Estimates, from a fitted model

# ML-estimated linear thermal expansion coefficient [10⁻⁶/K]; ML-estimated highest Γ-point phonon frequency [cm-1]; ML-estimated enthalpy of formation [eV/atom]
SrGa2GeSe6: 11.3, 306, -1.0
K₂LiClO₃: 39.6, 865, -1.3
YbSiGa: 14.0, 339, -0.60
Zn₀.₈₁Ge₀.₁₉ [P6₃/mmc]: 22.7, 208, -0.01
Mn(BrO₃)₂: 34.2, 899, -0.43
Ce₂Ga₇: 16.2, 230, -0.56
Fe₇B₃ [Pnma]: 9.7, 670, -0.21
NaHoBr4: 27.0, 203, -2.0
TmAgAuClO₃: 12.0, 647, -1.6
Li₃TlGa₃AsS₈: 13.0, 470, -0.9
Zn₃P₂O₆: 12.1, 1013, -2.1
MnMg₂O₄: 8.8, 679, -2.6
SiMo2O8: 12.3, 1091, -2.2
In₂Zn₃Ti₃O₁₂: 8.8, 741, -2.5
Ba₂O [Pn3̄m]: 25.7, 231, -1.9
Ge₀.₇Ce₀.₃O₂: 5.3, 836, -2.5